According to ML-RPBE, the (001) surface of YTl3Bi4O12 in Pnma has an adsorption energy of CO by RPBE of -0.26 eV. According to ML-r2SCAN meta-GGA, the Ir2Ta (131) surface in Cmcm has an adsorption energy of CO by r2SCAN of -2.26 eV. According to ML-RPBE, the GaO2Sc (0001) surface in R-3m has an adsorption energy of H by RPBE of 0.39 eV. According to ML-r2SCAN meta-GGA, the Mo3S14Ta2V (0001) surface in P3m1 has an adsorption energy of Cl by r2SCAN of 0.71 eV. At the ML-RPBE level, the AsLu6P3Sc2Se4 (10-11) surface in P-3m1 shows an adsorption energy of H by RPBE of -0.32 eV. According to ML-r2SCAN meta-GGA, the Al4In2La3 (001) surface in C2/m has an adsorption energy of O by r2SCAN of -2.37 eV. According to ML-RPBE, the (11-1) surface of AlRuN4 in P2/c has an adsorption energy of N by RPBE of 1.10 eV. According to ML-RPBE, the Ga4HfTi2 (101) surface in I4/mmm has an adsorption energy of H by RPBE of -0.33 eV.